Machine-learning estimates, not calculations

Crystal; Space group; Case; Functional; Migration barrier [eV]
zinc blende ZnSe; F-43m, cubic; Se-vacancy-assisted migration of Se-site Te, q = 0; ML-estimated r²SCAN; 2.44
hcp cobalt; P63/mmc, hexagonal; Co-vacancy-assisted migration of Co-site P; ML-estimated r²SCAN; 0.86
β-silicon nitride; P63/m, hexagonal; interstitial Zr diffusion, q = +4; ML-estimated r²SCAN; 0.68
fluorite-type cobalt disilicide; Fm-3m, cubic; Si-vacancy-assisted migration of Si-site O; ML-r²SCAN; 1.93